Estimates, from a fitted model

# ML-estimated heat of formation [eV atom⁻¹]; ML-estimated mean atomic volume [Å³/atom]; ML-estimated Debye temperature [K]; ML-estimated Young modulus [GPa]; ML-estimated room-temperature thermal conductivity [W m⁻¹ K⁻¹]
calcium niobium chloride (CaNb2Cl12) = -1.6, 27, 182, 19.9, 0.93
Zr9Ru11 intermetallic = -0.55, 17.0, 316, 178, 24.8
NbP0.8As0.2 = -1.0, 16.1, 528, 277, 14.4
cesium hydride (Cs3H20) = -0.01, 16.5, 153, 8.0, 1.74
cesium cadmium bromide (Cs4CdBr6) = -1.9, 40, 114, 16.1, 0.391
P3H = 0.03, 19.3, 277, 27.5, 8.8
tin copper oxide (Sn0.92Cu0.08O2) = -1.9, 11.8, 517, 228, 26.3
SnSb2O6 = -1.6, 13.0, 391, 147, 6.3
Rb2NaScCl6 [Fm-3m] = -2.4, 28, 232, 31.4, 1.11
La5Sc24 intermetallic = -0.11, 27, 278, 67, 10.5
KSe = -1.1, 35, 188, 22.5, 1.10
Fe2Ru2O7 = -1.4, 10.3, 554, 235, 10.2
barium hafnium oxide (Ba3Hf2O7) = -3.6, 15.9, 416, 184, 2.70
rubidium terbium scandium chloride (Rb3Tb3ScCl15) = -2.5, 29, 182, 23.8, 0.78
TmAl3Au = -0.63, 18.8, 339, 137, 34.5
HN3 = 0.43, 10.9, 270, 15.0, 3.22
Pr2CBr2 = -1.5, 27, 200, 46.6, 2.02
InSbSCl4 = -1.0, 27, 169, 23.3, 0.60
zirconium scandium oxide (Zr0.53Sc0.47O1.9174) = -3.8, 11.8, 640, 249, 2.70
yttrium technetium selenide (Y2Tc2Se7) = -1.1, 22, 241, 79, 1.62
Mn(ONa)2 = -1.8, 13.0, 455, 88, 3.63
Cs6I4S = -1.6, 48, 111, 16.5, 0.489
SbHSe = -0.04, 23, 169, 24.0, 1.80
TiPd2 = -0.58, 15.1, 298, 150, 24.7
magnesium thallium iodide (MgTl3I5) = -0.8, 38, 106, 20.0, 0.284
rubidium gadolinium manganese selenide (RbGdMnSe3) = -1.6, 29, 181, 39.0, 1.05
lithium calcium bromide (LiCaBr3) = -2.2, 27, 198, 29.3, 0.84
Ag7Br3S2 = -0.28, 23, 133, 26.0, 0.271
hexagonal cobalt boride (CoB2) [P6/mmm] = -0.17, 7.5, 787, 331, 41.8
Fe2SnMo intermetallic = 0.02, 14.2, 352, 195, 10.6
CsPrSb3F15 = -2.9, 17.2, 210, 33.0, 0.80
Tb3S4 [I-43d] = -2.3, 21, 281, 100, 2.67